Estimates, from a fitted model

For each compound: ML-estimated volume per atom V₀ [Å³]; ML-estimated incompressibility [GPa]; ML-estimated formation enthalpy [eV/atom]
As₄Ce₂Ni₇ is 15.15 126 -0.71
AsCs₂Se₄ is 36.1 12.1 -0.79
KAg3Sn7F18 is 17.51 23.9 -2.13
Mo₃Nd₂Si₇ is 16.83 137 -0.57
BCs₃F₆ is 20.7 24.5 -3.12
Ba5Bi3 is 43.8 28.9 -1.05
NaCoHC4N4 is 15.11 19.3 0.03
B6Li12Ho is 14.60 33.7 -0.19
Rh₃TiW is 14.42 246 -0.50
H6Ir2C3SO3F3 is 12.20 17.2 -0.89
KSn₂Zn₂ is 25.5 37.2 -0.22
Na3AlCr3NO9 is 11.03 101 -2.18
V2Se2S9 is 22.1 17.1 -0.44
As₄Ba₃Ho₂S₁₆ is 25.5 31.5 -1.17
Ba5SrO7 is 20.2 75 -2.81
BiAsH₆C₃I₂O₂ is 16.72 12.7 -0.32
GaCo3Sb2 is 15.98 121 -0.18
CsCa₀.₉₄Tm₀.₀₆Cl₃ is 31.7 24.4 -2.66
Cl₁₀H₂PSb is 25.7 8.2 -0.74
F₆FeRbZn is 14.48 49.0 -2.73
AlLa₄Os is 29.4 53 -0.32
GaK₃Te₃ is 38.2 14.6 -1.02
Fe₁₀H₆O₁₉Rb₂ is 11.12 95 -1.58
C12Fe2H10O11S2 [C2/c] is 11.36 19.7 -0.63